Estimates, from a fitted model

# ML-estimated enthalpy of formation [eV/atom]; ML-estimated bulk modulus [GPa]; ML-estimated melting point [K]; ML-estimated thermal conductivity κ [W/(cm K)]; ML-estimated Debye temperature θ_D [K]
N6 Zn2 | 0.43, 28, 569, 0.029, 280
Nb1.0165Cr0.0535Se2 | -0.97, 51, 1577, 0.034, 227
aluminum oxide bromide | -2.54, 37, 1148, 0.056, 321
Hf1 Nb2 | -0.05, 140, 2130, 0.17, 185
CaCeO3 [Pnma] | -3.56, 120, 2204, 0.043, 455
Cl14 Se3 Sr1 | -0.86, 11, 411, 0.0068, 157
Fe0.75Er0.25Se1.33 | -0.80, 47, 1393, 0.019, 228
Ag1 Au1 S2 | -0.08, 42, 880, 0.011, 157
CoGe0.97Sn0.03 | -0.20, 160, 1274, 0.10, 418
Au3 Ru1 | 0.24, 180, 1301, 0.21, 183
Br2 Cl6 K2 Pb1 Sn1 | -1.48, 15, 603, 0.0042, 144
LaMnS3 | -1.74, 70, 1589, 0.012, 302
KHCl2 | -1.53, 15, 486, 0.017, 229
B3 Y1 | -0.62, 160, 2908, 0.36, 738
Co7 Cu1 | 0.00, 180, 1578, 1.1, 435
Sn0.8Ge0.2Br2.87 | -0.80, 12, 422, 0.0050, 123
Er4Sb3 [I-43d] | -1.11, 75, 2180, 0.025, 217
Fe1.7Ni1.3O4 | -1.58, 190, 1747, 0.09, 542
B13 K1 | -0.11, 160, 2163, 0.54, 1094
F4 Li1 Pr1 | -4.03, 78, 1150, 0.037, 373
Cs1 H3 Sr1 | -0.48, 18, 979, 0.023, 222
Tl1 Zn1 | 0.04, 43, 464, 0.44, 105
Cu2 Ge1 H6 Ni3 Se9 | -0.23, 33, 772, 0.014, 220
Dy2NCl3 [Ibam] | -2.41, 46, 1334, 0.017, 230
lanthanum sulfoiodide [P4/nmm] | -2.21, 38, 1549, 0.011, 193
Br1 H2 K1 O3 | -0.77, 19, 498, 0.009, 237
Tl(SbTe)2 [I4/mmm] | -0.16, 32, 766, 0.0072, 153
BiS0.3Se0.7I | -0.37, 23, 799, 0.0058, 130
O6 S1 Ti2 [C2/m] | -2.55, 67, 1251, 0.028, 455
Lu3FeWO9 | -3.05, 180, 1999, 0.025, 389
Au0.3Pd0.7 | -0.06, 190, 1558, 0.75, 239
Zr0.8H0.2N0.56 [Fm-3m] | -1.62, 200, 2748, 0.29, 544